Output of a DFT surrogate (not calculations).

ML-r2SCAN+rVV10 gives V₈N (210) on YScO₃ (100) (remark: this method failed a lab check) an interfacial work of separation of 2.43 J/m^2.
ML-r2SCAN+rVV10 with HSE06 band edges gives Cu₁₅Si₄ (100)/LiCl (100) (remark: this method failed a lab check) an n-type SBH of 3.78 eV.